Surrogate-model predictions

Calculations on AlP (111)B on a RbHoS2 (0001) substrate with ML-predicted r2SCAN+rVV10 yield a work of separation of 0.26 J/m^2.